Estimated by a model fitted to DFT

surrogate HSE06 gives Mg on the Ga sublattice and a vacancy left by a missing Ga atom on neighbouring sites in wurtzite GaN (remark: shallow levels aren't counted) a +1/0 charge-state transition energy above the VBM of 0.59 eV.
ML-estimated HSE06 gives a Bi atom occupying a Si site next to a Fe_i interstitial in silicon a binding energy evaluated at mid-gap of -0.13 eV.
ML-HSE06 predicts that the Mg_B-Sn_B complex in cubic BN (remark: shallow levels aren't counted) has a (+1/0) level measured from the valence band maximum of 0.51 eV.
ML-HSE06 predicts that the Bi_C-Si_C pair in 4H-SiC has an energy released by the reaction Bi_C(+1) + Si_C(+1) → Bi_C–Si_C(+2) of 0.16 eV.
estimated HSE06 gives Sr_B with a neighbouring V_B [+2] in BAs (F-43m) (zinc-blende) an activation energy for migration of 3.81 eV.
estimated HSE06 gives Sn on Zr's site next to interstitial Be in monoclinic ZrO2 a pair binding energy (Sn_Zr(-2) + Be_i(0) → Sn_Zr–Be_i(-2)) of 0.48 eV.
ML-estimated HSE06 predicts that an interstitial Ni atom next to substitutional P on the Hf site in HfO2 (Pca21) (remark: shallow levels aren't counted) has a thermodynamic -1/-3 level above the valence band of 4.96 eV.
ML-HSE06 gives In on Hf's site next to Y on Hf's site in HfZrO4 (Pc) (an ordered alloy) a binding energy (positive if they attract) (In_Hf(-1) + Y_Hf(-1) → In_Hf–Y_Hf(-2)) of -0.15 eV.
ML-predicted HSE06 gives W at a site normally held by Sn adjacent to Zn substituting for Sn in alpha-SnO (P4/nmm) (remark: shallow levels aren't counted) a position of the +1/0 level above the VBM of 0.04 eV.
ML-predicted HSE06 gives Al on Si's site next to Sc on Si's site in α-quartz SiO2 a binding energy of the -1 complex of 0.63 eV.
surrogate HSE06 predicts that substitutional B on the Ga site in the first coordination shell of a single Cd atom replacing Ga in zinc-blende GaAs has a complex binding energy, B_Ga(0) + Cd_Ga(-1) → B_Ga–Cd_Ga(-1) of 0.11 eV.
surrogate r2SCAN gives Na_Ni–V_Ni pair in NiSi (Pnma) (orthorhombic) an activation energy for migration of 2.65 eV.
estimated HSE06 predicts that a nearest-neighbor pair of a Co interstitial and C in place of one O atom in β-Ga2O3 has a binding energy (attraction positive) for C_O(-1) + Co_i(+1) → C_O–Co_i(0) of 1.27 eV.
surrogate HSE06 predicts that Ti on the Be sublattice paired with H at an interstitial site at nearest-neighbour distance in bromellite (BeO) (remark: shallow levels aren't counted) has a thermodynamic charge transition level (+1/0) from the valence band of 4.95 eV.
estimated HSE06 predicts that Ni_i(+1) in Y2O3 (bixbyite) has a diffusion barrier of 0.94 eV.
ML-predicted HSE06 gives the Re_Ce-Ti_Ce pair in fluorite CeO2 a charge-neutral pair binding energy of 0.45 eV.
surrogate HSE06 predicts that a vacant O site immediately neighbouring a single As atom replacing Al in α-Al2O3 has a binding energy for all-neutral constituents of 1.84 eV.
ML-HSE06 gives a nearest-neighbor pair of a Ti atom occupying a Zn site and a Fe atom occupying a Zn site in wurtzite ZnO (remark: shallow levels aren't counted) a ε(+2/+1) − E_V of 2.29 eV.
ML-estimated HSE06 gives Nb in place of one Ga atom paired with a Cr_i interstitial in crystalline InGaZnO4, with Ga and Zn ordered in rows (remark: shallow levels aren't counted) a ε(+3/+2) referenced to the valence band edge of 1.88 eV.
ML-estimated r2SCAN predicts that interstitially diffusing Sn [+4] in ZnS (zinc-blende) has a rate-limiting migration barrier of 1.88 eV.
ML-HSE06 predicts that antimony on the silicon site paired with an iron interstitial in SiGe, ordered as zinc blende (the real alloy is random) (remark: shallow levels aren't counted) has a transition level above valence band (+2/+1) of 0.16 eV.
ML-HSE06 gives the Zr_In-F_i pair in zinc-blende InP an energy released by the reaction Zr_In(+1) + F_i(+1) → Zr_In–F_i(+2) of 0.07 eV.
estimated r2SCAN meta-GGA predicts that interstitial vanadium diffusion in bulk 2H-WSe2 (#194) (3+ charge state) has a migration barrier of 1.39 eV.
estimated HSE06 gives the +1 state of mobile interstitial Pt in GeO2 (rutile) a migration barrier of 0.69 eV.
ML-estimated HSE06 gives the Ga_La-Sr_La complex in hexagonal La2O3 a binding energy in the neutral charge state of 0.39 eV.
estimated HSE06 predicts that the 0 state of Te_int in GaP (F-43m) (zinc-blende) has a migration enthalpy of 1.07 eV.
estimated HSE06 predicts that Ga at a site normally held by Si directly beside Ca occupying one Si site in β-Si3N4 has a binding energy (positive if they attract) (Ca_Si(0) + Ga_Si(-1) → Ca_Si–Ga_Si(-1)) of 0.31 eV.
ML-predicted r2SCAN predicts that the S_Te–V_Te complex, q = -2 in CdTe (F-43m) (zinc-blende) has a long-range migration barrier of 1.81 eV.
ML-predicted HSE06 gives the Co interstitial directly beside K occupying one Ca site in fluorite CaF2 a binding energy (positive if they attract) (K_Ca(-1) + Co_i(+2) → K_Ca–Co_i(+1)) of 1.2 eV.
estimated HSE06 gives a Ca atom occupying a Zr site paired with W substituting for Si in ZrSiO4 (I41/amd) a binding energy at E_F = the valence band's top of 0.04 eV.
ML-r2SCAN gives tantalum migration by the vacancy mechanism in Sc2O3 (Ia-3) (bixbyite, on Sc's site, paired with a vacancy of Sc, charge -1) a diffusion barrier of 3.41 eV.
ML-estimated HSE06 predicts that the 1NN complex of C on the Sn sublattice with C substituting for O in cassiterite (SnO2) (remark: shallow levels aren't counted) has a transition level above valence band (+6/+4) of 0.82 eV.